Machine-learning estimates, not calculations

Within ML-r²SCAN+rVV10, TmNiSb(110) with an AuZn(110) overlayer (remark: this method failed a lab check: work of separation) is found to have a work of separation of 2.17 J/m².

Within ML-r²SCAN+rVV10, PbS(110) with an Ag<sub>3</sub>PO<sub>4</sub>(110) overlayer is found to have a work of separation of 1.03 J/m².

Ca<sub>4</sub>As<sub>2</sub>O(001) with a Ti(10-10) overlayer was studied in ML-r²SCAN+rVV10 (remark: this method failed a lab check: work of separation), where its work of separation equals 1.91 J/m².

Within ML-r²SCAN+rVV10, Cmcm Pd3S(110) on P-62m Pd2Ge(11-21) is found to have a work of separation of 2.58 J/m².

Within ML-r²SCAN+rVV10, P63/mmc Mo2GaC(0001) on I4/mcm Cr5B3(101) is found to have a work of separation of 5.77 J/m².

I-42d MgSiAs2(001) on F-43m ZnTe(100) was studied in ML-r²SCAN+rVV10, where its work of separation equals 1.29 J/m².

BaS<sub>3</sub>(100) with a Li<sub>3</sub>Sb(111) overlayer was studied in ML-r²SCAN+rVV10, where its work of separation equals 0.74 J/m².

Au(100) with a HoTl(111) overlayer was studied in ML-r²SCAN+rVV10, where its work of separation equals 2.84 J/m².

Fm-3m ThGe(100) on I41/amd HfSiO4(110) was studied in ML-r²SCAN+rVV10 (remark: this method failed a lab check: work of separation), where its work of separation equals 0.86 J/m².

Within ML-r²SCAN+rVV10, Pd(001) bonded to MgTiO<sub>3</sub>(0001) (remark: this method failed a lab check: a work of adhesion's change between two substrates) is found to have a work of separation of 1.01 J/m².

CsGeI<sub>3</sub>(11-20) with a ScAlN<sub>2</sub>(010) [wurtzite (10-10)] overlayer was studied in ML-r²SCAN+rVV10, where its work of separation equals 1.36 J/m².

Pm-3m NiAl(110) on Fm-3m Yb(111) was studied in ML-r²SCAN+rVV10, where its work of separation equals 2.42 J/m².